Estimates for ideal, clean interfaces

cubic Gd2Ti2O7(100)/tetragonal CaWO4(001) | ML-r2SCAN+rVV10 | work of separation 1.2 J/m²
Fd-3m LaMg2(110) on I41/amd Sn(100) | ML-r2SCAN+rVV10 | work of separation 2.1 J/m²
cubic Li(100)/monoclinic Nb2Se(001) | ML-r2SCAN+rVV10 | work of separation 1.2 J/m²
I4/mmm Gd2BiO2(101) on P6222 NbSi2(10-11) | ML-r2SCAN+rVV10 | work of separation 1.8 J/m²
Cu(111) on Sn-terminated CaSnO3(010) | ML-r2SCAN+rVV10 (remark: this method failed a lab check: a work of adhesion's change between two substrates) | work of separation 1.6 J/m²
hexagonal Nb2GaC(0001)/hexagonal Be(0001) | ML-r2SCAN+rVV10 | work of separation 4.6 J/m²
orthorhombic TiGe2(111)/tetragonal TiAl3(101) | ML-r2SCAN+rVV10 | work of separation 2.8 J/m²
Pd(111) on α-cristobalite-structured SiO2(001) | ML-r2SCAN+rVV10 (remark: this method failed a lab check: a work of adhesion's change between two substrates) | work of separation 1.7 J/m²
cubic HfRu(100)/cubic BaMoO3(100) | ML-r2SCAN+rVV10 | work of separation 3.4 J/m²
I41/amd Mo2N(101) on P6/mmm NbAu2(10-11) | ML-r2SCAN+rVV10 | work of separation 4.1 J/m²
cubic TbZn(100)/cubic HfC(100) | ML-r2SCAN+rVV10 | work of separation 2.5 J/m²
hexagonal YSi2(10-10)/tetragonal CuInS2(110) | ML-r2SCAN+rVV10 (remark: this method failed a lab check: work of separation) | work of separation 0.8 J/m²
tetragonal In(101)/hexagonal InGaO3(10-10) | ML-r2SCAN+rVV10 (remark: this method failed a lab check: work of separation) | work of separation 1 J/m²
rhombohedral Ni3S2(10-11)/cubic NbRh3(100) | ML-r2SCAN+rVV10 | work of separation 3.2 J/m²
hexagonal Ti2AlC(0001)/cubic HoRh(111) | ML-r2SCAN+rVV10 | work of separation 3.9 J/m²
hexagonal MoP(10-10)/SiC(110) [F-43m] | ML-r2SCAN+rVV10 (remark: this method failed a lab check: work of separation) | work of separation 2.8 J/m²